Approximate values from a learned model for known or invented materials (not calculations):

| Crystal | Symmetry | System | Theory | Remark | Result |
|---|---|---|---|---|---|
| Li10MnVO7 | P3m1 | at 300 K | ML-r2SCAN+U | - | monoisotopic lattice thermal conductivity 6 W m⁻¹ K⁻¹ |
| NaNiGe12Ir2Pd2 | C2, no. 5 | - | ML-r²SCAN | - | bare plasma frequency ω_pl 3.1 eV |
| Nb-Al-Fe-Co compound Nb6AlFe2Co9 | P63/mmc, no. 194 | - | ML-r²SCAN | - | ΔH_f -0.1 eV per atom |
| amorphous Ta47La30Al21Zr2 oxide | - | - | ML-r²SCAN | a learned potential made the glass | static dielectric constant 18 |